# Predictions of a model fitted to DFT for real and hypothetical materials

| crystal | space group | theory | elastic stiffness C33 [GPa] |
|---|---|---|---|
| intermetallic Zr5Ru4Al | P4/mmm | ML-r²SCAN | 252 |
| La2NdPt2 | P4/mbm | ML-r²SCAN | 103 |